The numbers that follow are not calculations or measurements: all are machine-learned estimates of what the specified method would give. Some random noise has been added.

The short answer is that the ML-predicted r2SCAN+rVV10 relaxed interfacial work of separation for Mg(0001)/Hf-ended SrHfO3(101) (orthorhombic perovskite structure) with 5.3 atoms/nm² of N between film and substrate (remark: this method failed a lab check: a work of adhesion's change between two substrates) is 1.5 J/m².
When the Pd(111)/C-ended tungsten carbide-type WC(0001) junction incorporating C at a dose of 5.7e14 cm^-2 (remark: not checked against measurements) is treated with ML-predicted r2SCAN, the relaxed work of separation is 2.1 J/m2.
As for an interface holding Al at a dose of 6.9e14 cm^-2 between W(110) and Pd2Si(0001) (Fe2P structure) (remark: not checked against measurements), the work of separation (relaxed separated slabs minus the joined interface, per unit area, with the impurity on its preferred side) with ML-predicted r2SCAN comes out at 3.62 J/m2.
What does ML-predicted r2SCAN give for the separation energy per unit area (after relaxation, impurity kept on the side that minimizes the energy) of the Au(001)-on-MoB2(10-14) (rhombohedral MoB2 structure) interface carrying a sheet density of 2.9e14 S atoms per cm² (remark: not checked against measurements)? 0.9 J/m².
Within the ML-predicted r2SCAN approximation, the relaxed work of separation (impurity left on the energetically preferred surface) for the interface between Ag(111) and SnO2(100) (rutile structure) containing O at 7.9 atoms per nm² (remark: not checked against measurements) takes the value about 0.6 J/m2.
Note on an interface holding B at a dose of 1.2e15 cm^-2 between Rh(111) and LaPO4(010) (monazite structure) (remark: not checked against measurements): relaxed separation energy per unit area with ML-predicted r2SCAN is about 0.3 J/m².
Based on ML-predicted r2SCAN, the interfacial work of separation for a layer of In(101) on a substrate of Nb-ended aluminium diboride-type NbB2(0001) with 5.3 H atoms per square nanometre sandwiched between them (remark: not checked against measurements) is estimated at 1.7 J/m2.
For the Ru(0001)/B-type pentoxide-type Ta2O5(100) stack with 2.5 Si atoms per square nanometre between the layers (remark: not checked against measurements), ML-predicted r2SCAN gives the relaxed interfacial work of separation as 0.57 J/m².
The ML-predicted r2SCAN+rVV10 result for the relaxed work of separation (cost per unit area of detaching the film, with the impurity on the more favourable face) of a layer of Cu(111) on a substrate of corundum-type Al2O3(11-20) with a sheet density of 7.5e14 S atoms per cm² sandwiched between them (remark: this method failed a lab check: a work of adhesion's change between two substrates) is 0.6 J/m2.
